Output of a DFT surrogate for known or invented materials (not calculations).

When Pt3Si(110) on a rhombohedral GeTe(11-20) substrate is calculated with ML-r2SCAN+rVV10 with HSE06 band edges (remark: this method failed a lab check), the E_c − E_F at the interface is 0.68 eV. We ran ML-r2SCAN+rVV10 with HSE06 band edges on the Fe(110)/1L-α-In2Se3 (octahedral In down) contact (remark: this method failed a lab check) and found that its E_c − E_F at the interface is 0.01 eV. When a Cu1 Ni6 Pb1 Si1 V1(113) slab [P4/mmm] is calculated with ML-r²SCAN, the surface energy γ is 1.57 J m⁻². We ran an ML model of a learned potential on amorphous Si50Y47Ti3 oxynitride with 12% N and found that its density ρ is 3.88 g/cm3. When amorphous Si55Ta45 oxynitride with 23% N is calculated with ML-HSE (remark: a learned potential made the glass), the predicted E_gap (incl. tail states) is 3.49 eV. We ran ML-r2SCAN+rVV10 on Sr4P2O(001) covered by Ta5N6(0001), lattice match 2 (remark: this method failed a lab check) and found that its work of interfacial separation is 1.64 J m⁻². When Al3 Be2 Ti5 Zr2 [C2/m] is calculated with ML-r2SCAN, quasi-harmonic to first order, the r2SCAN-calculated average linear thermal expansivity at room temperature is 8.0 10⁻⁶/K. When the neutral Al vacancy in Al1 C3 Nb2 Ti2 [P-6m2] (Al-rich chemical potentials) is calculated with ML-r²SCAN, the formation energy E_f is 2.77 eV. When SnZr23O48 [C2/m] is calculated with ML-r2SCAN0, the predicted band gap is 6.38 eV. We ran ML-r2SCAN+U and HSE06 on C1 O3 Zr1 [I4mm] and found that its static k value is 14.7. When the interface of AlxGa1−xN (x = 0.125) with InxAl1−xN (x = 0.125), strained to In0.1875Ga0.8125N (0001) is calculated with ML-HSE06 with spin–orbit coupling (remark: this method failed a lab check), the valence band lineup (Al0.125Ga0.875N measured from In0.125Al0.875N) is 0.33 eV. When Ag on Mg's site in Mg3HgTe4 [P-43m] is calculated with ML-r2SCAN+rVV10 with HSE06 band edges (remark: further charges may be stable), the charge-state transition level (0/-1) referenced to the VBM is 0.57 eV. When I1 Na1 [P63mc] is calculated with ML-r2SCAN+rVV10, the bulk modulus B is 14.5 GPa. When the interface of Si1−xGex (x = 0.6875) with MgS, strained to Si0.25Ge0.75 (110) is calculated with ML-HSE06 with spin–orbit coupling (remark: this method failed a lab check), the conduction band lineup (MgS measured from Si0.3125Ge0.6875) is 0.48 eV. We ran ML-r²SCAN on a Rh contact to AlP(110) and found that its areal energy density of the interface is -0.82 J m⁻². When Cs2TaOF5 [P2/m] is calculated with ML-r2SCAN+rVV10, the effective mass of electrons is 20.8 m_0.